Estimates, from a fitted model

For each compound: ML-estimated C11 [GPa]; ML-estimated Young's modulus [GPa]; ML-estimated Debye temperature Θ_D [K]
NiIF 91 41 197
YbSb12Rh4 169 120 247
Ga4Er2Ti3O15 262 200 502
Pm-3m K0.9Na0.1ZnF3 131 90 433
Cs4Ca3Br10 38.3 21 148
Fe0.8Mn0.2 197 210 439
KCaF3 111 70 419
Al4Ga3As7 125 110 360